Machine-learning estimates, not calculations

Calculations on the trigonal HfTe2(0001)/hexagonal Sc5Si3(0001) interface with ML-predicted r²SCAN+rVV10 yield an interfacial work of separation of 1.46 J m-2.
Calculations on Im-3m Fe(110) on F-43m ZnS(100) with ML-predicted r²SCAN+rVV10 (remark: this method failed a lab check: work of separation) yield an interfacial work of separation of 2.08 J m-2.
With ML-predicted r²SCAN+rVV10, we obtain for the tetragonal WB(112)/cubic AgCl(100) interface (remark: this method failed a lab check: work of separation) an interfacial work of separation of 1.32 J m-2.
With ML-predicted r²SCAN+rVV10, we obtain for Tl(0001) deposited on VB(111) (remark: this method has passed no lab check, and failed one on pairs that react) an interfacial work of separation of 1.6 J m-2.
With ML-predicted r²SCAN+rVV10, we obtain for P21/m Ta2Se3(10-1) on F-43m NbRuSb(110) (remark: this method failed a lab check: work of separation) an interfacial work of separation of 1.09 J m-2.
With ML-predicted r²SCAN+rVV10, we obtain for the hexagonal Ti(0001)/orthorhombic ZrGe2(010) interface an interfacial work of separation of 4.5 J m-2.
Calculations on the cubic CoSi2(111)/WC-type MoP(0001) interface with ML-predicted r²SCAN+rVV10 yield an interfacial work of separation of 4.68 J m-2.
Calculations on the cubic ThN(111)/rhombohedral LiNbO3(11-20) interface with ML-predicted r²SCAN+rVV10 (remark: this method failed a lab check: work of separation) yield an interfacial work of separation of 2.7 J m-2.
Calculations on the rock-salt LiH(100)/antifluorite K2Te(110) interface with ML-predicted r²SCAN+rVV10 yield an interfacial work of separation of 0.28 J m-2.
Calculations on Pm-3m Ni3Si(110) on P63/m Nb3Se4(10-10) with ML-predicted r²SCAN+rVV10 yield an interfacial work of separation of 2.31 J m-2.
Calculations on the orthorhombic IrGe(001)/rhombohedral SrSn2As2(0001) interface with ML-predicted r²SCAN+rVV10 yield an interfacial work of separation of 1.24 J m-2.
With ML-predicted r²SCAN+rVV10, we obtain for the orthorhombic HfSi2(010)/tetragonal MoO2(001) interface an interfacial work of separation of 3.82 J m-2.
With ML-predicted r²SCAN+rVV10, we obtain for the WC-type ZrTe(10-11)/monoclinic MgWO4(110) interface (remark: this method failed a lab check: work of separation) an interfacial work of separation of 1.59 J m-2.
Calculations on Pnma Co2Si(101) on P-3m1 Ge2Sb2Te5(0001) with ML-predicted r²SCAN+rVV10 (remark: this method failed a lab check: work of separation) yield an interfacial work of separation of 1.71 J m-2.
Calculations on the hexagonal Nb5N6(10-10)/rhombohedral LaAlO3(01-12) interface with ML-predicted r²SCAN+rVV10 (remark: this method failed a lab check: work of separation) yield an interfacial work of separation of 2.42 J m-2.
Calculations on the orthorhombic Nb2C(100)/2H-AgAlO2(11-20) interface with ML-predicted r²SCAN+rVV10 (remark: this method failed a lab check: work of separation) yield an interfacial work of separation of 3.13 J m-2.
With ML-predicted r²SCAN+rVV10, we obtain for the tetragonal Nb5Te4(100)/cubic SrO(100) interface (remark: this method failed a lab check: work of separation) an interfacial work of separation of 0.25 J m-2.
Calculations on the orthorhombic Nb2C(201)/cubic LaSn3(100) interface with ML-predicted r²SCAN+rVV10 yield an interfacial work of separation of 2.74 J m-2.
Calculations on the L12 NbIr3(111)/rutile CoF2(101) interface with ML-predicted r²SCAN+rVV10 (remark: this method failed a lab check: work of separation) yield an interfacial work of separation of 1.61 J m-2.
Calculations on the hexagonal Ti(10-11)/cubic PbSe(100) interface with ML-predicted r²SCAN+rVV10 (remark: this method failed a lab check: work of separation) yield an interfacial work of separation of 2.72 J m-2.
With ML-predicted r²SCAN+rVV10, we obtain for the MoSi2-type TaNi2(001)/tetragonal BaAu2O4(101) interface (remark: this method failed a lab check: work of separation) an interfacial work of separation of 2.35 J m-2.
With ML-predicted r²SCAN+rVV10, we obtain for the hexagonal WC(11-20)/orthorhombic RuP2(010) interface (remark: this method failed a lab check: work of separation) an interfacial work of separation of 4.19 J m-2.
With ML-predicted r²SCAN+rVV10, we obtain for the bcc Li(110)/cubic YPt3(100) interface an interfacial work of separation of 3.78 J m-2.
Calculations on Ti(0001) deposited on baddeleyite-type HfO2(111) with ML-predicted r²SCAN+rVV10 (remark: this method failed a lab check: a work of adhesion's change between two substrates) yield an interfacial work of separation of 2.78 J m-2.